Learned estimates of DFT results for real and hypothetical materials

[ML-r²SCAN+rVV10 with HSE06 band edges] R-3m RbNdSe2(10-11) on I-42d CuAlSe2(110) (remark: 4f levels left out): valence offset (film less substrate) = 0.01 eV
[ML-r²SCAN+rVV10] (10-11)-oriented rhombohedral RbCeS₂ surface (R-3m), from the bulk band edges: ionization energy = 2.77 eV
[ML-r²SCAN+rVV10] SiO₂(100) (P4₁2₁2) covered by YB₁₂(100) (Fm-3m) (remark: this method failed a lab check): work of separation = 2.90 J/m²
[ML-r2SCAN] Mg2Y on ZnO(000-1): interface energy = -6.97 J/m²
[ML-r²SCAN+rVV10] TaSb25Se40 (R3), (11-23) surface: ionization energy = 5.08 eV
[ML-r²SCAN+rVV10] 1L-GaSe in contact with Ru(0001): unrelaxed work of separation = 1.14 J/m²
[ML-r2SCAN] Nb6Mn7 (P-3), Mn and Nb on each other's sites, charge: 0: energy to exchange two nearby atoms = 0.47 eV
[ML-r2SCAN] monoclinic Mo₂In₃Ge (C2): shear modulus = 60 GPa